amorphous 37.9Al2O3–46.9HfO2–15.2TiO2 (mol%) by ML-r2SCAN+rVV10 (remark: a learned potential made the glass) => Young's modulus 151 GPa
amorphous Sr71Fe29 oxide by ML-r2SCAN+rVV10 (remark: a learned potential made the glass) => Young's modulus 57 GPa
a-Al0.75La0.25O0.965N0.357 by ML-r2SCAN+rVV10 (remark: a learned potential made the glass) => Young's modulus 128 GPa
amorphous 49.3In2O3–34.3MgO–16.4ZrO2 (mol%) by ML-r2SCAN+rVV10 (remark: a learned potential made the glass) => Young's modulus 114 GPa
a-Zr56B44 by ML-DFT-r2SCAN (remark: a learned potential made the glass; the modulus is about 15% above a fully relaxed glass's) => Young's modulus 147 GPa
amorphous 64.9TiO2–27Sc2O3–8.1Al2O3 (mol%) by ML-r2SCAN+rVV10 (remark: a learned potential made the glass) => Young's modulus 132 GPa
amorphous 28.2Al2O3–52.6CaO–19.2SiO2 (mol%) by ML-r2SCAN+rVV10 (remark: a learned potential made the glass) => Young's modulus 89 GPa
amorphous In59Sn24Ni17 oxide by ML-r2SCAN+rVV10 (remark: a learned potential made the glass) => Young's modulus 112 GPa
amorphous 35.1In2O3–64.9GeO2 (mol%) by ML-r2SCAN+rVV10 (remark: a learned potential made the glass) => Young's modulus 91 GPa
amorphous Hf64Te22Si14 oxide by ML-r2SCAN+rVV10 (remark: a learned potential made the glass) => Young's modulus 99 GPa
Fe82B9Hf9 metallic glass by ML-DFT-r2SCAN (remark: a learned potential made the glass; the modulus is about 15% above a fully relaxed glass's) => Young's modulus 143 GPa
a-Hf0.88Mg0.12O0.77N0.74 by ML-r2SCAN+rVV10 (remark: a learned potential made the glass) => Young's modulus 162 GPa
amorphous 62.3SnO2–24In2O3–5.8Ga2O3–7.8SiO2 (mol%) by ML-r2SCAN+rVV10 (remark: a learned potential made the glass) => Young's modulus 116 GPa
a-Si71H29 (1.964 g/cm3) by ML-r2SCAN+rVV10 (remark: a learned potential made the glass) => Young's modulus 70 GPa
amorphous 91PbO–9BaO (mol%) by ML-r2SCAN+rVV10 (remark: a learned potential made the glass) => Young's modulus 29.9 GPa
a-Ta0.75Zn0.25O1.062N0.708 by ML-r2SCAN+rVV10 (remark: a learned potential made the glass) => Young's modulus 124 GPa
amorphous La78Ti12Zr10 oxynitride with 15% N by ML-r2SCAN+rVV10 (remark: a learned potential made the glass) => Young's modulus 83 GPa
a-Zr13Zn59Se28 by ML-r2SCAN+rVV10 (remark: a learned potential made the glass) => Young's modulus 61 GPa
amorphous Si95In5 oxide by ML-r2SCAN+rVV10 (remark: a learned potential made the glass) => Young's modulus 66 GPa
amorphous 72.1SiO2–16.3Al2O3–11.6ZrO2 (mol%) by ML-r2SCAN+rVV10 (remark: a learned potential made the glass) => Young's modulus 78 GPa
amorphous Al40Hf31Ta29 oxide by ML-r2SCAN+rVV10 (remark: a learned potential made the glass) => Young's modulus 131 GPa
a-Hf0.77La0.14Lu0.09O0.865N0.68 by ML-r2SCAN+rVV10 (remark: a learned potential made the glass) => Young's modulus 140 GPa
a-Ta0.43Zr0.29Hf0.24Si0.04O1.723N0.328 by ML-r2SCAN+rVV10 (remark: a learned potential made the glass) => Young's modulus 130 GPa
a-La80N20 (2.442 g/cm3) by ML-r2SCAN+rVV10 (remark: a learned potential made the glass) => Young's modulus 46.7 GPa